ordered Hf<sub>0.2</sub>Ti<sub>0.8</sub>Ag [P4/mmm] | ML-DFT (r2SCAN) | best-axis ρλ 11.1 ×10⁻¹⁶ Ω m²
Ti<sub>3</sub>Mg<sub>4</sub>Pd<sub>4</sub> [Immm] | ML-DFT (r2SCAN) | best-axis ρλ 13.6 ×10⁻¹⁶ Ω m²
Hf<sub>3</sub>NbSb<sub>2</sub>P<sub>2</sub> [P3m1] | ML-DFT (r2SCAN) | best-axis ρλ 25.5 ×10⁻¹⁶ Ω m²
Ca15Mg2In7Ga29Ag21 [P63/mmc] | ML-DFT (r2SCAN) | best-axis ρλ 19.1 ×10⁻¹⁶ Ω m²